Estimates for ideal, clean interfaces

formula	method	remark	work of separation [J/m²]
Ta (100) on top of TaN (10-10) [P-62m]	surrogate r²SCAN+rVV10	-	4.48
TaTe4 (100) on top of BaS3 (001)	surrogate r²SCAN+rVV10	this method failed a lab check: work of separation	0.33
NiB (010) on top of ErMg (111)	surrogate r²SCAN+rVV10	-	3.03
ZrS (001) on top of BaSiF6 (10-10)	surrogate r²SCAN+rVV10	this method failed a lab check: work of separation	0.43
P6322 Ni3N(11-21) on Pm-3m LaZn(110)	surrogate r²SCAN+rVV10	-	3.25
Rh (100) on top of TiSi (001)	surrogate r²SCAN+rVV10	-	4.79
PaAs (100) on top of IrO2 (100)	surrogate r²SCAN+rVV10	-	4.44
TiAl3 (112) on top of GdTaO4 (001)	surrogate r²SCAN+rVV10	this method failed a lab check: work of separation	1.6
Ni (111) on top of Zr5Al3C (0001)	surrogate r²SCAN+rVV10	-	4.02
TbAs (100) on top of LaGa2 (10-11)	surrogate r²SCAN+rVV10	-	1.33
NaBr (110) on top of Y3TaO7 (100)	surrogate r²SCAN+rVV10	-	0.82
R-3m LiPb(10-11) on I4/mcm Ni2B(211)	surrogate r²SCAN+rVV10	-	2.21
TaB (001) on top of Zr5Te4 (110)	surrogate r²SCAN+rVV10	-	2.09
InAs (111)A on top of Sb2TeSe2 (0001)	surrogate r²SCAN+rVV10	-	0.25
α-W (110) on top of PrPt2 (110)	surrogate r²SCAN+rVV10	-	4.09
Mg3Sb2 (10-11) on top of GaGeTe (0001)	surrogate r²SCAN+rVV10	-	0.25